Estimates, from a fitted model

# ML-estimated Debye temperature [K]; ML-estimated thermal conductivity [W/(m K)]; ML-estimated maximum zone-centre phonon frequency [cm⁻¹]; ML-estimated Vickers hardness [GPa]
Ag1 La5 Si3 = 220 1.08 265 3.87
Ba$_{1.8}$Sr$_{0.2}$Bi = 140 0.60 122 1.21
Bi1 Mg1 O6 Te1 (P$\bar{3}$1c) = 390 4.03 680 6.7
Al2 O7 Ru2 = 660 8.2 786 18.2
Ni1 Ti3 = 380 8.5 303 5.7
Rb3Pb2F11 = 170 1.52 522 0.90
Mo$_{0.01}$Ga$_{0.99}$ = 300 35.1 247 2.58
La1 O12 Ta4 = 400 2.15 935 10.0
Ba1 In1 Zn1 = 170 8.4 150 1.91
LiK5S4O12Cl2 = 290 1.17 1149 1.20
Mo$_5$Si$_{0.94}$P$_{2.06}$ = 460 14.9 498 13.0
B1 Mn3 O3 Sb1 (P6$_3$/mmc) = 320 4.79 1070 5.5
Al1 P2 Ti5 = 500 10.4 470 10.6
CaCu$_{1.36}$Ag$_{0.5}$As$_2$ = 260 12.5 239 2.42
Mg12 Mo1 = 370 23.8 304 1.83
Nb1 Si3 Ta1 Ti1 = 490 18.6 452 13.3
Cd2 Ge5 Ni5 Sr3 = 290 18.0 244 3.86
Au7 Gd3 Ge3 = 180 12.9 193 2.68
Mg1 Sn1 Y1 = 290 13.9 270 3.27
Cd1 S2 Sn1 = 210 1.16 280 1.07
Bi6 Pd1 Ru1 (Im$\bar{3}$) = 130 4.91 162 1.68
CaSb2Pd2 = 200 29.7 202 2.62
Si1.8P1.2Mo5 = 430 13.7 483 12.2
In3 Mo4 Re1 (I4/mcm) = 310 13.1 289 4.54